Properties predicted by machine learning.

ML-r²SCAN+rVV10 run on Na2YbSn6BiP2 [Cc, monoclinic] finished: Poisson coefficient = 0.271
ML-r2SCAN run on BaPbTeO6 [P1] finished: net magnetic moment μ = 0.000 μB/atom
ML-r2SCAN run on BaLa2Pt [R-3m, rhombohedral] finished: wavelength of the dip in R(λ) = 415 nm
ML-r²SCAN+rVV10 and r²SCAN run on AgZn2GaSe4 [I-42m, tetragonal] finished: maximum shear piezoelectric coefficient d = 2.18 pC/N
ML-r²SCAN with HSE06 band edges run on Zr5Pb3 on top of CdZnTe2(110) (remark: this method failed a lab check) finished: p-type barrier height = 1.06 eV
ML-r2SCAN run on Y2CuAu3Zn4 [P-4m2, tetragonal] finished: lowest of the three principal unscreened plasma energies = 4.58 eV
ML-r2SCAN run on BaPtCu2Ga4 [R-3m, rhombohedral] finished: small-sphere absorption in water over the 400–700 nm range = 20.0 μm²/μm³
ML-r2SCAN run on CaYIr4Si4 [P4/mmm, tetragonal] finished: imaginary part of the interband dielectric function at 0.75 eV = 22.1
ML-r2SCAN run on CuPtS2 [C2/m] finished: maximum local magnetic moment = 0.270 μB
ML-r²SCAN+rVV10 run on Cu3Te2S [Pnma] finished: product of resistivity and mean free path = 24.0 ×10⁻¹⁶ Ω m²
ML-r2SCAN run on Tl8FeAg7F24 [I-4, tetragonal] finished: elastic stiffness constant C13 = 39 GPa
ML-r2SCAN run on Rh6Pt3Sn [R-3m] finished: energy of cohesion = 5.38 eV/atom